# A fitted model's guesses for real and hypothetical materials (not first-principles results)

We ran ML-DD-RSH-CAM on a P_S center in AlCu2InS4 [I-4] (remark: further charges may be stable) and found that its transition level above valence band (0/-1) is 1.65 eV.
When the Y2SiO5(001)/Rh(111) interface is calculated with ML-r2SCAN+rVV10 (remark: this method failed a lab check), the work of separation is 1.18 J/m².
We ran ML-DFT-r2SCAN on C7CrMg6 [C2/m] and found that its shear modulus is 53 GPa.
We ran ML-DFT-HSE06 on the (331) surface of Sr2Si [Fm-3m] (from the bulk band edges) and found that its ionization potential is 3.06 eV.
When In3Na3O8Tc [R-3m] is calculated with ML-DFT-HSE06, the electronic permittivity is 3.62.
We ran ML-DFT-r2SCAN on Mo2N(10-11) [P6_3/mmc] and found that its surface energy is 2.90 J/m².
We ran ML-r2SCAN with HSE06's shift on a-In0.59Ti0.22Ga0.11Zn0.08O1.57 (remark: a learned potential made the glass; this method failed a lab check) and found that its predicted Tauc gap is 3.08 eV.
We ran ML-DFT-r2SCAN on Ba2In3Sb2 [C2/m] and found that its shear modulus is 16.1 GPa.
When Pb(001) on SiO2(001) (α-cristobalite structure) is calculated with ML-r2SCAN+rVV10 with HSE06 band edges, the electron barrier is 3.25 eV.
We ran ML-r2SCAN+rVV10 on Br4Ca3CdI4 [P1] and found that its mean electron effective mass is 0.70 electron masses.
When amorphous Hf76Al24 oxynitride with 62% N is calculated with ML-DFT-r2SCAN (remark: a learned potential made the glass), the static dielectric constant is 22.2.
We ran ML-r2SCAN+rVV10 with HSE06 band edges on TiN(001) on Ca-ended CaSnO3(010) (orthorhombic perovskite structure) and found that its electron barrier is -0.17 eV.